Estimates for ideal, clean interfaces

P4/nmm ZrS(001) grown on Pm3̄m Pd₃Sn(100) | ML-r2SCAN+rVV10 | work of separation: 1.93 J/m²
F-43m ZnSe(110) on Cmc21 Ge2ON2(110) | ML-r2SCAN+rVV10 | work of separation: 0.64 J/m²